Machine-learning estimates, not calculations

At the estimated r2SCAN+rVV10 level, the interface between La(001) and In2O3(0001) (corundum structure) (remark: this method failed a lab check: a work of adhesion's change between two substrates) shows a work of separation of 3.23 J/m².